Crystal & Symmetry & System & Functional & Remark & Result \\
\hline
Ba2LaYB2O8 & #187 & - & ML-HSE & - & estimated energy band gap 5.39 eV \\
NiIn2GeO6 & #165 & Ni and In on each other's sites, charge: 0 & ML-r²SCAN & - & energy required to interchange two atoms on nearby lattice sites 0.97 eV \\
P63mc CdSe(10-10) on R3m Ga3PO7(11-20) & - & - & ML-r²SCAN+rVV10 with HSE06 band edges & - & valence band discontinuity ΔEv (positive if higher in CdSe) 2.27 eV \\
Hf(0001) bonded to Ta2O5(110) (B-type pentoxide type) & - & - & ML-r²SCAN+rVV10 with HSE06 band edges & - & Schottky barrier height for electrons 0.58 eV \\
Ge21Te71Se8 glass & - & - & ML-r²SCAN+rVV10 & a learned potential made the glass & modulus of elasticity in tension 18.9 GPa \\
bcc niobium metal & - & dilute C solute & ML-r²SCAN & - & E_sol relative to the pure solute element 0.25 eV \\
V(110) on YAlO3(100) (orthorhombic perovskite structure) & - & - & ML-r²SCAN+rVV10 & this method failed a lab check & separation work 2.29 J m-2 \\
Cd(0001) bonded to ZrO2(001) (baddeleyite structure) & - & - & ML-r²SCAN+rVV10 with HSE06 band edges & - & Schottky barrier height for electrons 0.91 eV \\
glassy W72Y28 & - & - & ML-r²SCAN & a learned potential made the glass; the modulus is about 15% above a fully relaxed glass's & modulus of elasticity in tension 104 GPa \\
diboron triselenide & #12 & B_Se center, at the allowed chemical potentials that minimize its formation energy & ML-r²SCAN+rVV10 with HSE06 band edges & further charges may be stable & ΔHf (EF = E_VBM + Eg/2) 3.21 eV \\
57TeO2–43ZrO2 glass (mol%) & - & - & ML-r²SCAN & a learned potential made the glass & εs 18.4 \\
Sb26Ga30Si14Te30 glass & - & - & ML-r²SCAN+rVV10 & a learned potential made the glass & density (d) 5.31 g/cm³ \\
FeCo4O7 & #160 & - & ML-r²SCAN+U, with HSE06's ε∞ & - & static dielectric constant ε0 11.2 \\
Ca2In3Sn & Pmm2 & - & ML-r²SCAN & - & estimated energy band gap 0.00 eV \\
film of SrY2O4(001) on ZnIn2Se4(001), lattice match 2 & - & - & ML-r²SCAN+rVV10 with HSE06 band edges & - & valence band discontinuity ΔEv (positive if higher in SrY2O4) -1.70 eV \\
Mo4N4O5F26 & #25 & - & ML-HSE & - & estimated energy band gap 4.36 eV \\